Estimated by a model fitted to DFT

Formula; Functional; Remark; Work of separation [J/m²]
rhombohedral Bi(0001) on top of trigonal V6C5(0001); ML-r²SCAN+rVV10; -; 1.14
L12 Ni3Si(100) on top of InSe(0001) (P-6m2); ML-r²SCAN+rVV10; this method failed a lab check: work of separation; 1.52
rhombohedral Y2C(0001) on top of hexagonal NdGa2(0001); ML-r²SCAN+rVV10; -; 2.49
orthorhombic ZrPtGe(001) on top of PbFCl-type LaSF(001); ML-r²SCAN+rVV10; this method failed a lab check: work of separation; 1.31
I4/mmm Cs2HgO2(110) on Cmc21 Ca3Ti2O7(100); ML-r²SCAN+rVV10; -; 0.56
orthorhombic YGe(111) on top of tetragonal BiOI(001); ML-r²SCAN+rVV10; this method failed a lab check: work of separation; 0.45
R3m GeTe(11-20) on I-42m Cu2CdGeTe4(110); ML-r²SCAN+rVV10; -; 0.67
orthorhombic FeAl6(001) on top of face-centered cubic Pt(111); ML-r²SCAN+rVV10; -; 4.89